Ga1 Rb3 Sn4 (Pmmn) by ML-HSEsol -> predicted band gap Eg 0.79 eV
Rb2RuCd (Cmcm), (111) surface by ML-DFT-r2SCAN -> E_vac − EF 1.97 eV
Ag(111)/BaAgP(101̄2) contact, coincidence cell 4 by ML-r2SCAN+rVV10 with HSE06 band edges (remark: this method failed a lab check) -> Schottky barrier Φn 0.48 eV
K8 O6 Pa1 (R3̄), (011̄2) face by ML-DFT-r2SCAN -> E_vac − EF 2.04 eV
amorphous Sb38Ti14Se48 by ML-r2SCAN with HSE06's shift (remark: a learned potential made the glass; this method failed a lab check) -> predicted Tauc gap energy ET 1.07 eV
Ag2 Mg1 Sr4 Zn1 (R3̄m), (213̄7) face by ML-DFT-r2SCAN -> E_vac − EF 2.67 eV
Cl1 K1 (Pm3̄m), (110) face by ML-DFT-r2SCAN -> surface formation energy 0.23 J/m^2
BaPbTiO4 (P212121), neutral O vacancy, O-rich by ML-DFT-r2SCAN -> defect formation enthalpy ΔHf 5.07 eV
amorphous B75Si20C5 at 2.234 g/cm³ by ML-r2SCAN+rVV10 (remark: a learned potential made the glass) -> energy of formation 0.30 eV per atom
a-GaGeSiTe (atomic ratio Ga:Ge:Si:Te = 7:10:10:73) by ML-DFT-HSE06 (remark: a learned potential made the glass) -> predicted energy gap excluding band tails 1.37 eV
As2 Mg1 Sn1 (P4̄m2), (100) face by ML-DFT-r2SCAN -> surface formation energy 0.69 J/m^2
C2 Ta1 Ti2 (R3̄m) by ML-DFT-r2SCAN -> elastic shear modulus 98 GPa
PbSn0.5Ti0.5O3/Ba0.5Ca0.5HfO3 on Y0.5Bi0.5Al0.25Sc0.75O3(001) by an ML model of a dielectric-dependent hybrid+SOC (remark: this method failed a lab check) -> VBO (PbSn₀.₅Ti₀.₅O₃ − Ba₀.₅Ca₀.₅HfO₃) 1.23 eV
a-Sr–Si–O (24 at.% Sr, 17.4 at.% Si and 58.7 at.% O) by ML-DFT-r2SCAN (remark: a learned potential made the glass) -> ΔEf -3.17 eV per atom
C1 Ge1 (R3̄m) by ML-PBE0 -> predicted band gap Eg 1.98 eV
chalcopyrite LiAlTe₂ by ML-r2SCAN+rVV10 -> r2SCAN-BTE orientationally averaged lattice thermal conductivity at room temperature in the isotopically pure limit 7.1 W/(m K)
P14H18O4 (P-4m2) by ML-r2SCAN+rVV10 -> average electron effective mass 1.48 m₀
Ga1 Sb1 Y2 (Cmcm) by ML-DFT-r2SCAN -> B0 67 GPa
BaHgTe2 (Pnma), (001) surface, from the bulk band edges by ML-r2SCAN+rVV10 -> valence band maximum below the vacuum level 5.31 eV
Au1 In2 Ti1 (Pmmn) by ML-DFT-r2SCAN -> elastic shear modulus 40.1 GPa
a-Y–Si–Al–P–O (13.9 at.% Y, 7.5 at.% Si, 7.1 at.% Al, 7.1 at.% P and 64.3 at.% O) by ML-r2SCAN with HSE06's shift (remark: a learned potential made the glass; this method failed a lab check) -> predicted Tauc gap energy ET 6.48 eV
Ac1 Be2 La1 O5 (Cc) by ML-DFT-r2SCAN -> effective mass (holes) 2.14 m₀
Ti6Ga7 (Cm) by ML-DFT-PBEsol -> predicted band gap Eg 0.00 eV
Ga3 O8 P3 S4 (Cc) by ML-DFT-r2SCAN -> mean linear CTE at room temperature 8.1 ppm/°C
Mg1 Rh4 Sn3 (Pmmm), rhodium vacancy (V(Rh)) diffusion, path: the easiest by ML-r2SCAN on a learned potential's paths -> diffusion energy barrier 1.92 eV
Ag2 As1 Ba1 In1 S5 (P1) by ML-DFT-r2SCAN -> elastic shear modulus 13.6 GPa
Ge₀.₄₆₈₇₅Si₀.₅₃₁₂₅/Al₀.₄₃₇₅Ga₀.₅₆₂₅As₀.₈₁₂₅Sb₀.₁₈₇₅ heterostructure, pseudomorphic on In₀.₀₆₂₅Al₀.₉₃₇₅As(110) by ML-HSE06+SOC (remark: this method failed a lab check) -> CBO (Al₀.₄₃₇₅Ga₀.₅₆₂₅As₀.₈₁₂₅Sb₀.₁₈₇₅ − Si₀.₅₃₁₂₅Ge₀.₄₆₈₇₅) 0.48 eV
ML MoS₂ channel with an amorphous Al₀.₈La₀.₂O₁.₅ dielectric by ML-r2SCAN with hybrid band edges (remark: a learned potential made the glass; this method failed a lab check) -> conduction band offset (Al₀.₈La₀.₂O₁.₅ minus MoS₂) 2.84 eV
KNb₀.₂₅Ta₀.₇₅O₃/Ag₀.₅K₀.₅TaO₃ heterostructure, pseudomorphic on SrTiO₃(001) by an ML model of a dielectric-dependent hybrid+SOC (remark: this method failed a lab check) -> VBO (KTa₀.₇₅Nb₀.₂₅O₃ − K₀.₅Ag₀.₅TaO₃) -0.42 eV
a-Si–P–Al–O–N (25.4 at.% Si, 9.7 at.% P, 2.2 at.% Al, 31.3 at.% O and 31.3 at.% N) by ML-r2SCAN+rVV10 (remark: a learned potential made the glass) -> mass density ρm 2.79 g/cm³
Y2Rh5As2 (P4/mmm) by ML-DFT-r2SCAN -> B0 156 GPa
Co(0001)/LaAlO₃(101̄0) stack by ML-r2SCAN+rVV10 with HSE06 band edges -> Schottky barrier Φn 1.91 eV